Surrogate-model predictions

At the estimated hybrid DFT (HSE06) level, substitutional yttrium on the germanium site paired with a lithium interstitial in hexagonal GeO2 (remark: shallow levels aren't counted) shows a (2+/+) defect level below the bottom of the conduction band of 4.81 eV.

According to ML-predicted hybrid DFT (HSE06), substitutional beryllium on the hafnium site paired with substitutional nitrogen on the oxygen site in monoclinic HfO2 (P2_1/c, #14) (remark: shallow levels aren't counted) has a (3+/2+) defect level below the bottom of the conduction band of 4.21 eV.